Values estimated by a neural network for possibly hypothetical materials (not simulated directly)

As2CuGa3Se2 [P-4m2, no. 115], V_Cu; ML-DD-RSH-CAM (remark: further charges may be stable); (0/−) level relative to the valence band maximum 0.02 eV
Ag3NbS4 [P-43m, no. 215]; ML-HSE; high-frequency dielectric constant ε_∞ 4.52
BO3Sc [R-3c, no. 167], Be_B; ML-HSE (remark: further charges may be stable); (0/−) level relative to the valence band maximum 0.93 eV
interface of Zn0.25Mg0.75S0.8125Se0.1875 with In0.0625Al0.4375Ga0.5As0.5P0.5 (substrate: GaAs(001)); ML-HSE06+SOC (remark: this method failed a lab check); conduction-band offset (In0.0625Al0.4375Ga0.5As0.5P0.5 minus Zn0.25Mg0.75S0.8125Se0.1875) -0.08 eV
ZrS3 monolayer contacted by NbC(100); ML-r²SCAN+rVV10; unrelaxed W_sep 0.73 J m-2
a-SiO2/a-HfO2 interface with Cs–Rb oxide interlayer (cation ratio 75:25); ML-r²SCAN (remark: a learned potential made the glass; this method failed a lab check; the HfO2 is largely crystalline); V_t shift -2.193 V
PbAs4Se8 [F-43m], As and Pb on each other's sites, charge: 0; ML-r²SCAN+rVV10; formation energy of a pair of neighbouring anti-site defects 0.30 eV
interface of Y0.5Bi0.5ScO3 with SrHf0.25Sn0.75O3 (substrate: Ba0.5Sr0.5HfO3(001)); an ML model of a dielectric-dependent hybrid+SOC (remark: this method failed a lab check); valence-band offset (Y0.5Bi0.5ScO3 minus SrHf0.25Sn0.75O3) 1.30 eV
CoSe in bilayer form; ML-r²SCAN+rVV10 (remark: this method failed a lab check); work of separation W_sep 0.380 J m-2
Bi2LiO2 [R-3m, no. 166]; ML-r²SCAN; G-modulus 17.9 GPa
In2Se4Te [I4/m, no. 87]; ML-r²SCAN+rVV10 (remark: without LO-TO splitting); highest optical phonon frequency at Γ 240 cm^-1
crystalline ZrNbC2–a-HfSiO4 interface, with 4.5 O/nm² at the interface; ML-r²SCAN (remark: a learned potential made the glass; this method failed a lab check); effective work function 3.94 eV
amorphous Si77Al23 oxynitride with 75% N; ML-r²SCAN (remark: a learned potential made the glass); ε(0) 8.3
a-SiO2/a-HfO2 interface with Sc–Ti oxide interlayer (cation ratio 50:50); ML-r²SCAN (remark: a learned potential made the glass; this method failed a lab check; the HfO2 is largely crystalline); V_t shift -0.070 V
glassy Sb35Nb33Se32; ML-r²SCAN+rVV10 (remark: a learned potential made the glass); E 52.6 GPa
interface of AlAs0.6875P0.3125 with GaAs0.8125P0.1875 (substrate: AlAs0.6875P0.3125(001)); ML-HSE06+SOC (remark: this method failed a lab check); conduction-band offset (GaAs0.8125P0.1875 minus AlAs0.6875P0.3125) 0.23 eV
interface of GaAs0.6875P0.3125 with In0.75Al0.25P (substrate: GaAs(001)); ML-HSE06+SOC (remark: this method failed a lab check); valence-band offset (GaAs0.6875P0.3125 minus In0.75Al0.25P) 0.42 eV
glassy As39Se32Ge16Te13; ML-HSE (remark: a learned potential made the glass); predicted E_g excluding tail states 1.78 eV
Ta5Sb4 contact to Ga2AsSb(001); ML-r²SCAN; γ_int 0.91 J m-2
AlSb4Y3 [Pmn21, no. 31]; ML-HSE; predicted energy gap 0.00 eV
Ba3Hf2O7 [Cmcm, no. 63]; ML-HSE; high-frequency dielectric constant ε_∞ 3.93
GdO13Pb4Sb3 [R3m, no. 160]; ML-r²SCAN; G-modulus 75 GPa
CuMg4PdY4 [P21/c, no. 14]; ML-r²SCAN; ω_p 2.46 eV
glassy SiO2-B2O3 (molar ratio 84.4:15.6); ML-r²SCAN+rVV10 (remark: a learned potential made the glass); E 49.9 GPa
R-3c IrF3(0001) on P4mm PbTiO3(100); ML-r²SCAN+rVV10 with HSE06 band edges; valence-band offset (IrF3 minus PbTiO3) 0.23 eV
La2NiGa [Amm2]; ML-r²SCAN+rVV10; predicted energy gap 0.00 eV
Sr2Co3Sn [R-3m], (10-11) surface; an ML model of the study of adsorption in HSE06+D4 (starting from r²SCAN's structures); CO adsorption energy (HSE06+D4) -2.58 eV
K3BaNb6Tl4P3S37 [P4]; ML-HSE; predicted energy gap 2.53 eV
O20Sc5W3 [P1, no. 1], scandium–tungsten anti-site defect pair, charge: 0; ML-r²SCAN+U; formation energy of a pair of neighbouring anti-site defects 0.94 eV
glassy HfO2-TiO2-Ta2O5 (molar ratio 53.5:39.6:7); ML-r²SCAN+rVV10 (remark: a learned potential made the glass); gravimetric density 7.37 g/cc
AgCl4H2 [P-1, no. 2]; ML-r²SCAN+rVV10; ΔH_f -0.53 eV/atom
interface of InAs with In0.1875Al0.75Ga0.0625As0.625Sb0.375 (substrate: InP(001)); ML-HSE06+SOC (remark: this method failed a lab check); conduction-band offset (In0.1875Al0.75Ga0.0625As0.625Sb0.375 minus InAs) 1.16 eV